magnesium bromide (0001) (P-3m1)/PbTi3O7(001) (P21/m) junction
functional: ML-r2SCAN+rVV10 with HSE06 band edges
valence band lineup (MgBr2 measured from PbTi3O7): -1.06 eV

nickel monoaluminide (110) on an yttrium phosphate (100) substrate
functional: ML-r2SCAN+rVV10
remark: this method failed a lab check
reversible work per unit area to separate the interface into two free surfaces: 0.72 J/m²

Cr2As2TeSe (space group P21), (001) surface
functional: ML-r2SCAN+rVV10
ionization energy: 5.18 eV

InNb3O9 (space group Pnma, No. 62)
functional: ML-hybrid DFT (HSE06)
predicted E_gap: 3.78 eV

Mo5Si3 on Ge(001)
functional: ML-r2SCAN with HSE06 band edges
remark: this method failed a lab check
n-SBH: 0.62 eV

glassy boron strontium oxide (Sr/(B+Sr) = 0.44)
functional: ML-r2SCAN+rVV10
remark: a learned potential made the glass
Young's modulus E: 52.4 GPa

Sr2ScTaS6 (space group P21/c, No. 14)
functional: ML-DFT (r2SCAN)
elastic shear modulus: 40.0 GPa

glassy Mo–Sb–Se–S (12 at.% Mo, 27 at.% Sb, 37 at.% Se and 24 at.% S)
functional: ML-r2SCAN+rVV10
remark: a learned potential made the glass
ρ: 4.73 g/cm^3

amorphous Se64K27P9 oxide
functional: ML-DFT (r2SCAN)
remark: a learned potential made the glass
static relative permittivity: 8.3

NiMnO2F2 (space group P2/c, No. 13)
functional: ML-r2SCAN+U
effective mass of holes: 7.1 m0

Sc3MnGa4Pd8 (space group Pmma, No. 51)
functional: ML-DFT (r2SCAN)
E_form: -0.80 eV/atom

tin(100) (I41/amd)/magnesium fluoride (100) (P42/mnm) interface, lattice match 2
functional: ML-r2SCAN+rVV10
remark: this method failed a lab check
work per unit area to separate the interface into two free surfaces: 0.25 J/m²

aluminum phosphide (110) (F-43m)/molybdenum diselenide (0001) (P63/mmc) junction, lattice match 2
functional: ML-r2SCAN+rVV10 with HSE06 band edges
valence band lineup (AlP measured from MoSe2): -0.91 eV

P-3m1 CaCd2Sb2(10-11) on F-43m ErAuSn(100)
functional: ML-r2SCAN+rVV10 with HSE06 band edges
remark: 4f levels left out
valence band lineup (CaCd2Sb2 measured from ErAuSn): -0.41 eV

Zr5FeZn2 (space group Pbam, No. 55)
functional: ML-DFT (r2SCAN)
E_form: -0.13 eV/atom

In0.375Ga0.625As/In0.125Al0.625Ga0.25As0.5Sb0.5 on GaAs(001)
functional: ML-HSE06 + spin-orbit coupling
remark: this method failed a lab check
valence band lineup (In0.375Ga0.625As measured from In0.125Al0.625Ga0.25As0.5Sb0.5): -0.28 eV

Ga0.6Al0.4O1.5/SiGe3 gate stack
functional: ML-r2SCAN with hybrid band edges
remark: a learned potential made the glass; this method failed a lab check
conduction band lineup (Ga0.6Al0.4O1.5 measured from SiGe3): 0.68 eV

GeSi7 (space group I-42m, No. 121), Sb(Ge) defect
functional: ML-r2SCAN with HSE06 band edges
remark: further charges may be stable
charge-state transition level (0/-1) referenced to the VBM: 1.40 eV

BaSrCr4S8 (space group P1, No. 1)
functional: ML-hybrid DFT (HSE06)
predicted E_gap: 2.03 eV

Sr9Al4InSb11 (space group P-1, No. 2)
functional: ML-r2SCAN+rVV10
m_e*: 0.59 m0

AgAu3As (space group I4mm)
functional: ML-DFT (r2SCAN)
ħω_p: 5.28 eV

MgZn3Se4 (space group P-43m, No. 215)
functional: ML-HSEsol
predicted E_gap: 2.58 eV

Au3Mg on amorphous Al2O3
functional: ML-DFT (r2SCAN)
remark: a learned potential made the glass
unrelaxed work of separation: 1.32 J/m²

palladium diselenide monolayer on a zinc(10-10) electrode
functional: ML-r2SCAN+rVV10
unrelaxed work of separation W_sep: 0.54 J/m²

Sc4CuO2 (space group P63/mmc), neutral Cu vacancy, Cu-rich
functional: ML-DFT (r2SCAN)
energy of formation: 1.28 eV

ZrNb3Pt8 (space group Cm)
functional: ML-DFT (r2SCAN)
ħω_p: 3.41 eV

BaTaF7 (space group Pa-3, No. 205), O(F) defect
functional: ML-r2SCAN with HSE06 band edges
remark: further charges may be stable
charge-state transition level (0/-1) referenced to the VBM: 3.84 eV

Mg2BeSeS2 (space group Cmc21, No. 36)
functional: ML-hybrid DFT (HSE06)
ε_∞: 4.30

TlPr(SeO4)2 (space group P212121, No. 19)
functional: ML-hybrid DFT (HSE06)
remark: 4f levels left out
predicted E_gap: 5.57 eV

CdSe/In0.0625Al0.9375P0.125Sb0.875 on GaSb(110)
functional: ML-HSE06 + spin-orbit coupling
remark: this method failed a lab check
valence band lineup (CdSe measured from In0.0625Al0.9375P0.125Sb0.875): -1.17 eV

Na2Li5CrP2S10 (space group R-3m, No. 166)
functional: ML-r2SCAN and HSE06
ε_∞: 4.51

MgHgO2 (space group R-3m, No. 166)
functional: ML-hybrid DFT (HSE06)
predicted E_gap: 3.19 eV